MgAl12O19 (P63/mmc), neutral Mg vacancy, Mg-rich; ML-r²SCAN; formation energy 9.5 eV
TiV₂Ni (Immm), neutral Ti vacancy, Ti-rich; ML-r²SCAN; formation energy 3.1 eV
Rb₂Pb₂Se₃ (I2₁3), neutral Se vacancy, Se-rich; ML-r2SCAN+rVV10; formation energy 2.5 eV
Ba4In3Si (P-6m2), neutral In vacancy, In-rich; ML-r²SCAN; formation energy 1.4 eV
Zr₂Sc₁₀VC₇ (R3), neutral C vacancy, C-rich; ML-r²SCAN; formation energy 1.7 eV
Mg2Ti3Se8 (P213), neutral Mg vacancy, Mg-rich; ML-HSE06; formation energy 3.9 eV
Gd₃LaO₆ (Cmc2₁), neutral La vacancy, La-rich; ML-r²SCAN; formation energy 12.5 eV
IrAuIn (F-43m), neutral In vacancy, In-rich; ML-LDA; formation energy 2.7 eV